1. Ta5Si3 on top of AlGaSb2 (001): ML-r2SCAN with HSE06 band edges (remark: this method failed a lab check) n-type SBH 0.53 eV
2. VZn3 on top of 6H-SiC (000-1): ML-r2SCAN with HSE06 band edges (remark: this method failed a lab check) n-type SBH 1.46 eV
3. Zr2Pd on top of AlAs (001): ML-r2SCAN with HSE06 band edges (remark: this method failed a lab check) n-type SBH 0.64 eV
4. V2H on top of c-BN (110): ML-r2SCAN with HSE06 band edges (remark: this method failed a lab check) n-type SBH 3.23 eV